# Values estimated by a neural network for known or invented materials

Crystal & Space group & Case & Theory & Remark & Result \\
\hline
Zn(0001) on LaOBr(001) (matlockite structure) & - & - & ML-r2SCAN+rVV10 & this method failed a lab check & Young contact angle θY 121 degrees \\
AlNi6Mn & No. 225 & - & ML-DFT (r2SCAN) & - & average interband ε₂ between 800 and 2500 nm 38.7 \\
BaB2O4 & No. 14 & - & ML-DFT (r2SCAN) & - & zero-point vibrational energy (ZPVE) 105 meV/atom \\
HgCa4Se5 & No. 160 & - & ML-r2SCAN+rVV10 & - & mass per unit volume 3.94 g/cm^3 \\
Cs3LaTi2O5 & P21 & - & ML-DFT (r2SCAN) & - & Young's modulus 39.0 GPa \\
CrCo3O6 & No. 148 & - & ML-r2SCAN+U and HSE06 & - & IR intensity of the most intense mode 2124 km/mol \\
CeBaBr6 & No. 11 & - & ML-hybrid DFT (HSE06) & - & below-bandgap Fresnel reflectance 0.113 \\
GaNbO4 & Cmmm & - & ML-hybrid DFT (HSE06) & - & birefringence Δn 0.291 \\
ZrFeF7 & No. 2 & - & ML-r2SCAN+U shifted to the HSE06 gap & - & static refractive index n(0) 1.548 \\
W4CrCs2 & No. 12 & - & ML-HSE06+D3 & - & energy of the lowest non-ferromagnetic order relative to the ferromagnetic state -11 meV per magnetic atom \\
ScZnYS4 & No. 74 & - & ML-r2SCAN+SOC & - & SOC-induced conduction-band spin splitting 0.0 meV \\
ordered Ba0.5Ca0.5Au2In & No. 166 & - & ML-DFT (r2SCAN) & - & ħω_p (max) 6.14 eV \\
Pt3PdAg6Ni9 & No. 156 & - & ML-DFT (r2SCAN) & - & Poisson coefficient 0.343 \\
Ni2Y8Ra & No. 57 & - & ML-DFT (r2SCAN) & - & universal anisotropy factor AU 0.34 \\
MoMg3O6 & No. 148 & 300 K & ML-DFT (r2SCAN) & - & frequency ω at which the normalized cumulative κL reaches 90% 241 cm^-1 \\
W4Ru2Ni2Sc2O19 & No. 15 & - & ML-DFT (r2SCAN) & - & dE_g/dP -6 meV/GPa \\